Approximate values from a learned model for known or invented materials.

ML-r2SCAN+rVV10 predicts that Sc2Te4P5Au4 (Pmma) has a permittivity at 633 nm (ε2) of 14.8.
ML-r²SCAN predicts that RhZnIn (P-62m) has a permittivity at 633 nm (ε2) of 14.3.
ML-r²SCAN gives Pd$_{2}$Pt (Pnma) a permittivity at 633 nm (ε2) of 19.9.
ML-r²SCAN predicts that Ca2Ir6Li3 (P-62m) has a permittivity at 633 nm (ε2) of 20.9.